Machine-learning estimates, not calculations

Compound	Method	Remark	Work of separation [J/m²]
Pm-3m YZn (110)/I-42d SiO2 (110) interface	estimated r2SCAN+rVV10	this method failed a lab check: work of separation	2.44
P63/mmc PtSb (10-11)/P21/c NdPO4 (010) interface	estimated r2SCAN+rVV10	this method failed a lab check: work of separation	0.48
Cmcm ScSi (111)/Fm-3m Ir (111) interface	estimated r2SCAN+rVV10	-	4.43
Im-3m Cs (110)/Fm-3m LiBr (110) interface	estimated r2SCAN+rVV10	this method failed a lab check: work of separation	0.31
P21/m Nb2Se3 (10-1)/Pm-3n V3Si (100) interface	estimated r2SCAN+rVV10	-	2.01
P63/mmc Ti3Al (10-10)/Pnma IrGe (011) interface	estimated r2SCAN+rVV10	-	4
Pnma Ir2Si (010)/Pnma LaGaO3 (100) interface	estimated r2SCAN+rVV10	this method failed a lab check: work of separation	1.92
Fm-3m PaAs (100)/Pm-3m LaCd (110) interface	estimated r2SCAN+rVV10	-	1.6
P6/mmm YSi2 (10-10)/Pnma TlAgTe (100) interface	estimated r2SCAN+rVV10	this method failed a lab check: work of separation	0.63
I4/mmm ZrAl3(001) on P6/mmm HfB2(11-20)	estimated r2SCAN+rVV10	-	3.42
P63/mmc Ti2GaC (0001)/I-42m V3S (110) interface	estimated r2SCAN+rVV10	-	3.76
Cmcm ZrGe2 (010)/I4/mmm Y2BiO2 (103) interface	estimated r2SCAN+rVV10	-	1.71
I4/mmm TiGa3 (001)/F-43m NbFeSb (100) interface	estimated r2SCAN+rVV10	this method failed a lab check: work of separation	3.07
Pm-3m SrTl (110)/P4/mcc TaTe4 (100) interface	estimated r2SCAN+rVV10	-	1.05
P3121 IrGe4 (0001)/4H SiC (0001)A interface	estimated r2SCAN+rVV10	this method failed a lab check: work of separation	4.21
P4/nmm HfSiS (001)/Pnma TiSi (110) interface	estimated r2SCAN+rVV10	-	0.83
Sb (0001)/cubic perovskite-type KTaO3 (110)	estimated r2SCAN+rVV10	this method failed a lab check: a work of adhesion's change between two substrates	0.29
P4/mmm TiAl (101)/I41/amd Mo2N (001) interface	estimated r2SCAN+rVV10	-	3.59
Fd-3m PrPt2 (111)/P63/mmc Tc (10-11) interface	estimated r2SCAN+rVV10	-	3.89
R-3m Bi3Se4 (0001)/Fm-3m TaN (100) interface	estimated r2SCAN+rVV10	-	1.33
Pnma ZrGe(110) on Cmcm NbB(010)	estimated r2SCAN+rVV10	-	3.5
C2/m Ni3Sn4 (100)/R-3m RbTbS2 (0001) interface	estimated r2SCAN+rVV10	this method failed a lab check: work of separation	0.41
Cmce Ga(111) on Pm-3m PdCu3(110)	estimated r2SCAN+rVV10	-	3.19
Im-3m W (110)/P6/mmm MgB2 (10-10) interface	estimated r2SCAN+rVV10	-	5.33